# Approximate values from a learned model for possibly hypothetical materials (not calculations)

compound & symmetry & case & theory & remark & result \\
\hline
BaRe2P2 & I4/mmm & - & ML-r2SCAN & - & estimated energy gap 0.00 eV \\
Y2C2O7 & C2/m & - & ML-r2SCAN & - & electronic contribution to the dielectric constant 3.01 \\
YGaFeSi2 & No. 129 & - & ML-r2SCAN & - & G-modulus 61 GPa \\
Ga & I41/amd & dilute S solute & ML-r2SCAN & - & heat of solution ΔH_sol from the pure element 0.46 eV \\
Ca5CrSe6 & C2/m & - & ML-r²SCAN+rVV10 & - & K_0 57 GPa \\
amorphous Ge0.09Te0.21Se0.7 & - & - & ML-r2SCAN & a learned potential made the glass & ε_s 13.4 \\
Cmcm InVO4(010) on P-4m2 AlGaAs2(001) [zincblende (100)] & - & - & ML-r²SCAN+rVV10 with HSE06 band edges & - & ΔE_v (InVO4 relative to AlGaAs2) -3.27 eV \\
Ge2SiSeS2 & Imm2 & - & ML-r2SCAN & - & total (electronic + ionic) dielectric constant 13.3 \\
Pt(110)/single-layer SnO contact & - & - & ML-r²SCAN+rVV10 & - & rigid work of separation 2.98 J m⁻² \\
RbGe3As3 & Pnma & (101) surface, from the bulk band edges & ML-r2SCAN & - & valence band maximum below the vacuum level 3.77 eV \\
Sr3Ti2O7 & No. 139 & Si-for-Ti substitution, at the allowed chemical potentials that minimize its formation energy & ML-r²SCAN with HSE06 band edges & further charges may be stable & defect formation energy with E_F halfway between the VBM and CBM 0.47 eV \\
Pt2BiS & No. 164 & - & ML-r2SCAN & - & K_0 78 GPa \\
ThPo2 & P-3m1 & - & ML-r2SCAN & - & total (electronic + ionic) dielectric constant 16.8 \\
BaCaCuBi & F-43m & - & ML-r²SCAN+rVV10 & without LO-TO splitting & ω_max(Γ) 140 cm-1 \\
amorphous Hf79H21 at 2.066 g/cm³ & - & - & ML-r2SCAN & a learned potential made the glass & ε_s 16.1 \\
orthorhombic AlTaO4(010) covered by cubic HoAs(100) & - & - & ML-r²SCAN+rVV10 with HSE06 band edges & this method failed a lab check; 4f levels left out & electron Schottky barrier 0.87 eV \\
LaHg2 & No. 194 & (10-11) surface plane & ML-r2SCAN & - & workfunction 3.18 eV \\
face-centered cubic Al & - & dilute limit of Ir doping & ML-r2SCAN & - & heat of solution ΔH_sol from the pure element -2.21 eV \\
Mn3Pt5 & No. 65 & - & ML-r2SCAN & - & formation energy -0.65 eV atom⁻¹ \\
CaGa2Te4 & No. 70 & - & ML-r²SCANh & - & total (electronic + ionic) dielectric constant 13.6 \\
BiSbO4(OH)2 & P1 & - & ML-r2SCAN & - & formation energy -1.12 eV atom⁻¹ \\
β-Al0.5In0.25Ga1.25O3/β-Al1.25Ga0.75O3 on β-Al0.25In0.5Ga1.25O3(010) & - & - & an ML model of a dielectric-dependent hybrid + spin-orbit coupling & this method failed a lab check & ΔE_c (β-Al1.25Ga0.75O3 relative to β-Al0.5In0.25Ga1.25O3) 0.92 eV \\
Y2RhSbO7 & Imma & - & ML-r2SCAN & - & total (electronic + ionic) dielectric constant 15.4 \\
SiGe(110)/TiNi3 interface & - & - & ML-r²SCAN with HSE06 band edges & this method failed a lab check & electron Schottky barrier 0.63 eV \\